A fitted model's guesses for known or invented materials (not calculations).

Mn3NP6Te2O24 (space group P1)
functional: ML-r2SCAN+U
estimated band gap: 0.82 eV

Li4MgSO6 (space group C2)
functional: ML-r2SCAN
estimated band gap: 5.27 eV